Crystal, Functional, Remark, Electron injection barrier [eV]
ErPt2 on BAs(001), ML-r2SCAN with HSE06 band edges, this method failed a lab check; 4f levels left out, 1.22